Learned estimates of DFT results for known or invented materials

We ran ML-r2SCAN on the carbon–phosphorus anti-site defect pair in cubic Ti<sub>14</sub>PC<sub>5</sub>N<sub>8</sub> [Fm-3m, #225] (charge: 0) and found that its formation energy of a close antisite pair is 2.31 eV.